Machine-learning estimates for possibly hypothetical materials (not first-principles results).

| Crystal | Space group | Functional | Static relative permittivity |
|---|---|---|---|
| hexagonal LiGeBS$_3$ | P6$_3$, #173 | ML-HSE06 hybrid DFT | 8.6 |
| orthorhombic HgSr$_3$Te$_4$ | Cmmm, #65 | ML-r²SCAN and r²SCAN+rVV10 | 17.0 |
| orthorhombic CsNaSnF$_6$ | Pbcm, #57 | ML-r2SCAN meta-GGA | 5.75 |
| Ca2Sn3Se8 | R-3m | ML-r²SCAN and r²SCAN+rVV10 | 13.4 |
| triclinic GeSiSb | P$\bar{1}$, #2 | ML-r²SCAN and r²SCAN+rVV10 | 12.9 |
| trigonal CaSn$_2$Se$_3$ | P$\bar{3}$m1, #164 | ML-r²SCAN and r²SCAN+rVV10 | 94 |
| monoclinic Rb$_2$CdI$_4$ | P2$_1$/m, #11 | ML-r²SCAN and r²SCAN+rVV10 | 7.0 |
| tetragonal Na$_9$TaNb$_2$S$_{12}$ | P4/mmm, #123 | ML-r2SCAN meta-GGA | 9.5 |
| monoclinic Ba$_2$Pd(PO$_4$)$_2$ | C2/m, #12 | ML-r2SCAN meta-GGA | 6.8 |
| triclinic H$_{12}$C$_{34}$S$_3$N$_3$ClF$_{12}$ | P$\bar{1}$, #2 | ML-r²SCAN and r²SCAN+rVV10 | 4.51 |
| ScGaSi2As2O10 | P312 | ML-r²SCAN+U and PBEsol+U | 10.4 |
| orthorhombic YTiNbO$_6$ | Pna2$_1$, #33 | ML-r2SCAN meta-GGA | 40.0 |
| monoclinic NiAlIO$_6$ | C2/c, #15 | ML-r2SCAN meta-GGA | 10.0 |
| monoclinic Zn$_2$YVO$_6$ | P2$_1$/c, #14 | ML-r2SCAN meta-GGA | 43.2 |
| BaSr2Sn2O7 | P42/mnm | ML-r²SCAN and HSE06 | 18.2 |
| Ca2TiSe4 | P2 | ML-HSEsol | 21.7 |
| monoclinic Cs$_3$GeTeS$_3$ | C2/m, #12 | ML-r²SCAN and r²SCAN+rVV10 | 6.9 |
| triclinic TlIn$_7$As$_8$O$_{24}$ | P1, #1 | ML-r²SCANh | 11.9 |
| monoclinic Na$_2$Sr$_3$P$_4$ | P2$_1$/c, #14 | ML-r²SCAN and r²SCAN+rVV10 | 13.9 |
| triclinic C$_{12}$H$_{16}$O$_5$ | P$\bar{1}$, #2 | ML-HSE06 hybrid DFT | 3.82 |
| cubic Cu$_2$Ge$_3$O$_8$ | P4$_3$32, #212 | ML-r2SCAN meta-GGA | 10.4 |
| orthorhombic FrTlF$_3$ | Pnma, #62 | ML-PBEsol+U | 12.2 |
| monoclinic yttrium titanium tantalate (YTiTaO$_6$) | P2/m, #10 | ML-r2SCAN meta-GGA | 29.4 |
| monoclinic Mg$_2$Cd$_2$Se$_3$S | P2$_1$, #4 | ML-r2SCAN meta-GGA | 7.9 |
| orthorhombic NaZnPS$_4$ | Pna2$_1$, #33 | ML-r2SCAN meta-GGA | 7.5 |
| cubic Mg$_4$TeS$_3$ | Pm$\bar{3}$m, #221 | ML-r²SCAN and r²SCAN+rVV10 | 19.6 |
| CsK2Yb(AsO4)2 | P-3m1 | ML-r²SCAN and HSE06 | 9.2 |
| monoclinic RbLiYF$_5$ | P2$_1$/c, #14 | ML-r2SCAN meta-GGA | 6.9 |
| rhombohedral HfTiMn$_3$O$_{10}$ | R3m, #160 | ML-HSEsol | 22.8 |
| triclinic Li$_6$MgNi$_2$P$_6$O$_{21}$ | P$\bar{1}$, #2 | ML-r²SCAN and HSE06 | 6.6 |
| tetragonal barium chloride fluoride (BaClF) | P4/nmm, #129 | ML-r2SCAN meta-GGA | 8.4 |
| rhombohedral Ga$_2$TiO$_5$ | R32, #155 | ML-r2SCAN meta-GGA | 28.3 |